All values below are estimates from a machine-learned model of what the named method would give, not calculations or measurements. Some random noise has been added.

For reference, the ML-estimated r²SCAN+rVV10 relaxed film-substrate work of separation for the Ag(111)/baddeleyite-type HfO<sub>2</sub>(001) interface after the addition of F at 0.80 monolayer coverage (remark: this method failed a lab check: a work of adhesion's change between two substrates) is 1.6 J m-2.
Note on a single Sb atom replacing Ge at the interface that Ge(100) forms with Mo<sub>3</sub>Si (remark: an idealized interface): dopant segregation energy (best interface site relative to the semiconductor interior, negative if the interface is preferred) with ML-estimated r2SCAN meta-GGA is about -0.8 eV.
Next is a vacancy whose nearest neighbours include three Bi in Si (silicon) with an interstitial Mo atom attached, where ML-estimated HSE06 hybrid DFT puts the incremental binding energy (separate cluster and interstitial minus the combined complex, all neutral) at about 1.3 eV.
The binding energy (positive if they attract) (between neutral defects) for Mn on Si's site next to Pt on Ge's site in zinc-blende SiGe (F-43m, an ordered alloy), according to ML-estimated HSE06 hybrid DFT, is about 0.8 eV.
Next is Pt<sub>3</sub>Sn(111)/MgF<sub>2</sub>(101) with 3.0e14 atoms/cm² of Mg between film and substrate (remark: this method failed a lab check: a work of adhesion's change between two substrates), where ML-estimated r²SCAN+rVV10 puts the work of separation after relaxation at 1.3 J m-2.
The ML-estimated HSE06 hybrid DFT result for the association energy (positive if bound) for neutral defects of Ca on Ge's site next to interstitial Nb in zinc-blende SiGe (F-43m, an ordered alloy) is 2.1 eV.
